Surrogate-model predictions

| Formula | Theory | Separation work [J m-2] |
|---|---|---|
| c-BN(100) on top of CdSb-type ZnAs(100) | surrogate r2SCAN+rVV10 | 1.18 |
| Fd-3m ZrW2(111) on Fm-3m HoS(100) | surrogate r2SCAN+rVV10 | 2.46 |
| tetragonal Zr$_{3}$GeO$_{8}$(001) on top of rock-salt TbN(100) | surrogate r2SCAN+rVV10 | 1.78 |
| Pm-3m VIr3(110) on P4/mmm NbIr(110) | surrogate r2SCAN+rVV10 | 5.74 |
| cubic MgPd(110) on top of hexagonal Re(10$\bar{1}$0) | surrogate r2SCAN+rVV10 | 3.35 |
| AlB2-type YSi$_{2}$(10$\bar{1}$0) on top of cubic YB$_{6}$(110) | surrogate r2SCAN+rVV10 | 2.22 |
| C15 PrMg$_{2}$(110) on top of cubic Pd$_{13}$Te$_{3}$(100) | surrogate r2SCAN+rVV10 | 3.47 |
| B2 VTc(100) on top of cubic PdCu$_{3}$(100) | surrogate r2SCAN+rVV10 | 4.2 |